Estimates for ideal, clean interfaces

According to surrogate r2SCAN+rVV10, a Mo₃B₂(100) [P4/mbm]/ZrPtGe(100) [Pnma] junction has a work of separation of 4.3 J/m². At the surrogate r2SCAN+rVV10 level, Pm-3m ScPt3(110) on R-3m PtCoO2(01-12) shows a work of separation of 2.6 J/m².